ML-DD-r2SCANH gives RbPrBeTe3 in Cmcm (remark: 4f levels left out) a predicted band gap of 2.3 eV.
ML-r2SCAN, quasi-harmonic to first order gives InZrSbO6 in P2_1, #4 a mean linear thermal expansion at 300 K by r2SCAN of 4 10⁻⁶/K.
ML-r2SCAN+rVV10 predicts that monolayer α-In2Se3 (tetrahedral In down) on Ga(010) has a unrelaxed work of separation of 0.5 J/m².
ML-r²SCAN predicts that an isolated Nb solute atom in Pt (platinum) in Fm-3m, #225 has a heat of solution from its element of -3.5 eV.
ML-r2SCAN+rVV10 predicts that Cs2BaNpTe4 in Pm has a predicted band gap of 0.6 eV.
ML-r²SCAN gives UAu2Si2 in P4/nmm a bulk modulus of 121 GPa.
ML-r²SCAN gives Pr3Co7Al2 in R-3m, #166 a formation energy of -0.1 eV/atom.
an ML model of a dielectric-dependent hybrid+SOC gives the Ba0.5Sr0.5Sn0.25Ge0.75O3–KNbO3 heterointerface on a (001) SrTiO3 substrate (remark: this method failed a lab check) an electron barrier from the first layer into the second of 0.7 eV.
ML-HSE06 on a learned potential's paths predicts that Zn vacancy (V_Zn) diffusion in ZnHfO3 in R3c, #161 (ion charge: 2, path: the easiest) has a migration barrier of 1.9 eV.
ML-r2SCAN+rVV10 with HSE06 band edges predicts that I4/mmm In(110) on a P2_1/m Bi2In4S9(001) substrate (remark: this method failed a lab check) has an electron barrier of 0.6 eV.
ML-r²SCAN predicts that the (311) surface plane of Y4In3GaRh8 in Fm-3m, #225 has a work function of 3.5 eV.
ML-r²SCAN predicts that NbCr2 on Si(110), with segregated Er has an interface energy of 0.1 J/m².
ML-HSE gives Ba2CuP in Fm-3m an electronic permittivity of 14.
ML-r²SCAN gives SiAl2 in P6_422, #181 a predicted band gap of 0.0 eV.
ML-r²SCAN predicts that RuSc on top of amorphous SiO2 (remark: a learned potential made the glass) has a unrelaxed work of separation of 2.6 J/m².
ML-r²SCAN gives TlC3O6 in C2, #5 an electronic permittivity of 3.1.